* film of Os(0001) on rhenium trioxide-structured ReO3(110): ML-r²SCAN+rVV10 (remark: this method failed a lab check) separation work 1.25 J/m2
* film of Y(0001) on V-terminated aluminium diboride-structured VB2(0001): ML-r²SCAN+rVV10 (remark: this method failed a lab check) separation work 3.43 J/m2